Estimates, from a fitted model

For each compound: ML-estimated bulk modulus [GPa]; ML-estimated formation enthalpy per atom [eV/at.]; ML-estimated thermal conductivity [W/(m K)]; ML-estimated temperature of fusion [kelvin]
CLa2N6Ti4 = 178 -1.58 8.9 2129
CaO6 = 24.5 -0.84 1.99 586
Al2.01SiO4.43F0.6H1.4 = 108 -2.86 5.4 1353
ZnW0.54Mo0.46O4 = 111 -2.03 2.13 1392
Fe4Ge12La = 114 -0.21 3.88 1198
CoSb2O4.2Te1.8 = 40.8 -1.06 2.06 1009
Zr0.98Hf0.02N0.56 = 175 -1.51 17.4 2514
Sr1.7Cd0.3Lu2O7 = 118 -2.94 1.67 1862
SiO1.2S0.8 = 26.7 -2.20 7.8 1235
Ni2OsS4 = 99 -0.47 4.67 1240
Ru2Ta = 285 -0.21 16.1 2360
Br2CoO6 (P21) = 23.0 -0.27 2.36 578
ORe2 (P63/mmc) = 336 -0.49 29.1 2384
Cr2O8SbTa = 195 -2.36 6.5 2042
Hf1.9Ti0.1SnC = 163 -0.83 28.2 2454
Bi2CuS4 = 46.5 -0.35 0.71 959
VCuO2 = 154 -1.87 5.0 1875
CrIn2Ag2O7 = 103 -1.40 1.98 1154
CoMoP3 = 194 -0.54 13.6 1553
Zr2.86N3.24O0.76 = 220 -2.14 6.6 2658
Nd2CoBr2O3 = 57 -2.72 2.71 1579
Bi2CdCu2O8Sr2 = 75 -1.68 1.75 1377
CoMn = 168 -0.15 56 1772
CoReGePd = 224 -0.13 12.7 1358
N2Na4NbO3 = 51 -1.56 2.19 1092
KAlSi1.92Sn0.08O6 = 76 -3.11 3.16 1599
Ca2Ge2MgO7 = 90 -2.73 2.35 1631
Ba3MoNb0.75Sb0.25O8.5 (R-3m) = 71 -2.88 1.23 1676
As12Mn2Nb = 89 -0.22 2.87 1084
Mg0.4Zn0.6WO4 = 158 -2.32 2.90 1480
Ti1.63Nb0.37AlC = 151 -0.74 31.3 2342
N2O3S4Sr3 = 40.0 -1.55 1.66 965